Estimated by a model fitted to DFT

P63/mmc Co(10-11) on Cmcm BaPd(111) by ML-estimated r2SCAN+rVV10 => work of separation W_sep 2.05 J/m²
Na(110)/Ta-terminated Ta2AlC(0001) interface by ML-estimated r2SCAN+rVV10 (remark: this method has passed no lab check, and failed one on pairs that react) => work of separation W_sep 1.48 J/m²
P63/mmc Be(0001) on P-3m1 Li2CeP2(10-11) by ML-estimated r2SCAN+rVV10 (remark: this method failed a lab check: work of separation) => work of separation W_sep 1.33 J/m²
cubic Rb2PtCl6(100)/tetragonal Y2Ge2O7(001) interface by ML-estimated r2SCAN+rVV10 => work of separation W_sep 0.32 J/m²
monoclinic Nb2O5(100)/β-KBiS2(10-14) interface by ML-estimated r2SCAN+rVV10 => work of separation W_sep 0.48 J/m²
rhombohedral Pt3Te4(0001)/hexagonal Zr3Al3C5(0001) interface by ML-estimated r2SCAN+rVV10 => work of separation W_sep 1.47 J/m²
A15 Nb3Au(110)/orthorhombic Au2O3(010) interface by ML-estimated r2SCAN+rVV10 (remark: this method failed a lab check: work of separation) => work of separation W_sep 6.31 J/m²
cubic BaMoO3(100)/trigonal SrZn2P2(10-11) interface by ML-estimated r2SCAN+rVV10 (remark: this method failed a lab check: work of separation) => work of separation W_sep 1.5 J/m²
cubic YbHg(110)/tetragonal SnO2(100) interface by ML-estimated r2SCAN+rVV10 (remark: this method failed a lab check: work of separation) => work of separation W_sep 2.39 J/m²
cubic TbHg(100)/tetragonal CaO2(001) interface by ML-estimated r2SCAN+rVV10 (remark: this method failed a lab check: work of separation) => work of separation W_sep 6.67 J/m²
L21 Co2FeAl(111)/cubic LaSn3(100) interface by ML-estimated r2SCAN+rVV10 => work of separation W_sep 3.32 J/m²
Fm-3m Au(111) on P4/nmm NdOCl(001) by ML-estimated r2SCAN+rVV10 (remark: this method failed a lab check: work of separation) => work of separation W_sep 0.36 J/m²
Ag(001)/rock salt-type TaN(001) interface by ML-estimated r2SCAN+rVV10 (remark: this method has passed no lab check, and failed one on pairs that react) => work of separation W_sep 1.75 J/m²
cubic YZn(100)/tetragonal Ta4N5(001) interface by ML-estimated r2SCAN+rVV10 => work of separation W_sep 3.24 J/m²
hexagonal MgB2(10-11)/marcasite-type CuSe2(010) interface by ML-estimated r2SCAN+rVV10 => work of separation W_sep 1.8 J/m²
cubic Ba3SnO(100)/trigonal ZrSe2(0001) interface by ML-estimated r2SCAN+rVV10 (remark: this method failed a lab check: work of separation) => work of separation W_sep 1.48 J/m²